These calculated values have been blurred a little, so none is exact

| Compound | System | Method | Remark | Binding energy (positive if they attract) (Sn_Hf(-2) + O_i(-2) → Sn_Hf–O_i(-4)) [eV] |
|---|---|---|---|---|
| monoclinic hafnium oxide | pair made of the O self-interstitial and a Sn atom occupying a Hf lattice site | approximate DFT-HSE06 | the host may rearrange around Sn_Hf–O_i(-4) | -0.1 |